Surrogate-model predictions

Formula  Method  Ideal work of separation [J/m^2]
Ti3B4(001) [Immm] on a Cr(110) [Im-3m] substrate  ML-r2SCAN+rVV10  3.3